ML-r²SCAN+rVV10 gives a neutral Se vacancy defect (v_Se) in CoPd₂Se₂ (space group Ibam, orthorhombic) (Se-rich) a formation energy of 2.50 eV.
ML-r2SCAN predicts that a neutral Ga vacancy in GaSiP3 (space group Pnma) (Ga-rich) has a formation energy of 2.00 eV.
ML-r2SCAN gives a neutral O vacancy defect (v_O) in Nb₅In₁₈Mo₁₂O₄₀ (space group I422, tetragonal) (O-rich) a formation energy of 3.49 eV.
ML-r2SCAN predicts that a neutral O vacancy in Sc2OsO4 (space group Pnma) (O-rich) has a formation energy of 4.87 eV.
ML-r2SCAN gives a neutral O vacancy defect (v_O) in LuNpPO (space group Pmc2₁, orthorhombic) (O-rich) a formation energy of 6.49 eV.
ML-r2SCAN gives a neutral S vacancy in YNb4S4 (space group I4/m) (S-rich) a formation energy of 3.99 eV.
ML-r2SCAN predicts that a neutral B vacancy defect (v_B) in Ni₂Rh₅GaB₂ (space group P4/mbm, tetragonal) (B-rich) has a formation energy of 1.48 eV.
ML-r2SCAN predicts that a neutral S vacancy in AgBiSnS4 (space group P4322) (S-rich) has a formation energy of 1.53 eV.
ML-r2SCAN predicts that a neutral Cu vacancy defect (v_Cu) in CuNiMn₂S₄ (space group I4̄2m, tetragonal) (Cu-rich) has a formation energy of 1.27 eV.
ML-r2SCAN gives a neutral Sc vacancy defect (v_Sc) in Sc₄Nb₅C₄N₅ (space group R3m, rhombohedral) (Sc-rich) a formation energy of 4.32 eV.
ML-r2SCAN predicts that a neutral Co vacancy defect (v_Co) in CoGe (space group P2₁/c, monoclinic) (Co-rich) has a formation energy of 0.44 eV.
ML-r2SCAN gives a neutral O vacancy defect (v_O) in SrLa₂O₄ (space group Pnma, orthorhombic) (O-rich) a formation energy of 6.61 eV.
ML-r²SCAN+rVV10 predicts that a neutral H vacancy defect (v_H) in Li₃RhH₆ (space group Pnma, orthorhombic) (H-rich) has a formation energy of 1.28 eV.
ML-r²SCAN+rVV10 gives a neutral Cu vacancy defect (v_Cu) in CuInS₂ (space group P4̄m2, tetragonal) (Cu-rich) a formation energy of 0.53 eV.
ML-r²SCAN+U predicts that a neutral O vacancy defect (v_O) in FeCr₂O₂(PO₄)₂ (space group P2/m, monoclinic) (O-rich) has a formation energy of 2.63 eV.
ML-r²SCAN+U predicts that a neutral Fe vacancy defect (v_Fe) in BeFe₂(PO₄)₂ (space group P1, triclinic) (Fe-rich) has a formation energy of 2.19 eV.
ML-r2SCAN gives a neutral Ca vacancy in BaCa2Sn2 (space group I4/mmm) (Ca-rich) a formation energy of 2.07 eV.
ML-r2SCAN gives a neutral O vacancy in Cd4V2O9 (space group P21) (O-rich) a formation energy of 3.46 eV.
ML-r2SCAN gives a neutral Te vacancy defect (v_Te) in Fe₃AsTe (space group Pm3̄m, cubic) (Te-rich) a formation energy of 1.89 eV.
ML-r2SCAN gives a neutral O vacancy defect (v_O) in Ba₂CaTeO₆ (space group R3̄, rhombohedral) (O-rich) a formation energy of 4.06 eV.
ML-r2SCAN gives a neutral Si vacancy defect (v_Si) in Zr₆Si₂SnGe₉ (space group P2₁/m, monoclinic) (Si-rich) a formation energy of 1.15 eV.
ML-r²SCAN+rVV10 gives a neutral Cu vacancy defect (v_Cu) in Cu₃Pt₃Te₈ (space group R3̄m, rhombohedral) (Cu-rich) a formation energy of 0.54 eV.
ML-r2SCAN predicts that a neutral Hf vacancy in HfNb (space group P4/nmm) (Hf-rich) has a formation energy of 2.74 eV.
ML-r2SCAN predicts that a neutral S vacancy defect (v_S) in NaCrGaFeS₅ (space group P1̄, triclinic) (S-rich) has a formation energy of 2.03 eV.